Machine-learning estimates, not calculations

Fm-3m NaCl(100) on Fd-3m MgIn2S4(100) by estimated r2SCAN+rVV10 → work of separation 0.21 J/m²
Pt (111)/Sr-terminated SrHfO3 (010) interface by estimated r2SCAN+rVV10 (remark: this method failed a lab check: a work of adhesion's change between two substrates) → work of separation 1.18 J/m²
P6/mmm YB2(10-11) on Pm-3m NiAl(110) by estimated r2SCAN+rVV10 → work of separation 2.55 J/m²
Cs2SnCl6 (111)/BaMg2Bi2 (0001) junction by estimated r2SCAN+rVV10 → work of separation 0.47 J/m²
Cu3Au (111)/BaWO4 (001) interface by estimated r2SCAN+rVV10 (remark: this method failed a lab check: a work of adhesion's change between two substrates) → work of separation 0.58 J/m²
Lu2WO6 (001)/Y2O3 (110) junction by estimated r2SCAN+rVV10 → work of separation 2.45 J/m²
Ni3Si (111)/VNi3 (112) junction by estimated r2SCAN+rVV10 → work of separation 5.26 J/m²
Ni (100)/BaZnOS (010) junction by estimated r2SCAN+rVV10 (remark: this method failed a lab check: work of separation) → work of separation 1.64 J/m²
V6C5 (0001)/ThSe (100) junction by estimated r2SCAN+rVV10 → work of separation 2.87 J/m²
CoSi (100)/Ni2Si (001) junction by estimated r2SCAN+rVV10 → work of separation 3.57 J/m²
TiN (100)/Os (0001) junction by estimated r2SCAN+rVV10 → work of separation 2.75 J/m²
Ni5Ge3 (100)/CaSO4 (100) junction by estimated r2SCAN+rVV10 (remark: this method failed a lab check: work of separation) → work of separation 0.62 J/m²
NiSb2 (010)/K2S (110) junction by estimated r2SCAN+rVV10 (remark: this method failed a lab check: work of separation) → work of separation 0.77 J/m²
Pb (100)/ScAl3 (111) junction by estimated r2SCAN+rVV10 → work of separation 1.34 J/m²
Ru (0001)/TbHg (111) junction by estimated r2SCAN+rVV10 → work of separation 3.42 J/m²
PtTe (0001)/SrZnO2 (001) junction by estimated r2SCAN+rVV10 (remark: this method failed a lab check: work of separation) → work of separation 0.65 J/m²
P-3m1 Ta2C(0001) on R-3c TeO3(0001) by estimated r2SCAN+rVV10 (remark: this method failed a lab check: work of separation) → work of separation 7.59 J/m²
V3Sb (111)/Mo2C (101) junction by estimated r2SCAN+rVV10 → work of separation 5.27 J/m²
Pm-3n Mo3Si(100) on P63mc Ru7B3(10-10) by estimated r2SCAN+rVV10 → work of separation 5.51 J/m²
Cmc21 WP2(010) on P6422 TaSi2(10-10) by estimated r2SCAN+rVV10 → work of separation 2.9 J/m²
Al (001)/W-terminated W2B (001) interface by estimated r2SCAN+rVV10 (remark: this method has passed no lab check, and failed one on pairs that react) → work of separation 4.45 J/m²
TbHg (111)/Ca (111) junction by estimated r2SCAN+rVV10 → work of separation 1.57 J/m²
Zr5Al3C (10-11)/TaNi3 (010) junction by estimated r2SCAN+rVV10 → work of separation 4.81 J/m²
Dy (0001)/HfIr3 (111) junction by estimated r2SCAN+rVV10 → work of separation 4.2 J/m²
AlGaN2 (100) [wurtzite (11-20)]/Ba2ZrO4 (110) junction by estimated r2SCAN+rVV10 → work of separation 2.01 J/m²
WC (11-20)/B13C2 (01-12) junction by estimated r2SCAN+rVV10 → work of separation 5.32 J/m²
Im-3m Ta(110) on I41/amd HfSiO4(110) by estimated r2SCAN+rVV10 (remark: this method failed a lab check: work of separation) → work of separation 1.88 J/m²
CoF2 (100)/BeSiN2 (010) junction by estimated r2SCAN+rVV10 → work of separation 1.75 J/m²
SrPd2 (100)/Ce2N2Se (01-11) junction by estimated r2SCAN+rVV10 (remark: this method failed a lab check: work of separation) → work of separation 1.54 J/m²
RbTmO2 (10-14)/SrZnF4 (101) junction by estimated r2SCAN+rVV10 → work of separation 0.99 J/m²
Pt (110)/YZn (111) junction by estimated r2SCAN+rVV10 → work of separation 5.46 J/m²
Pd (100)/Au (111) junction by estimated r2SCAN+rVV10 → work of separation 2.95 J/m²